{"formula": "zinc sulfide", "sg": "Pnma", "case": "(100) surface plane", "xc": "ML-r2SCAN+rVV10", "E_surf [J/m²]": 0.5}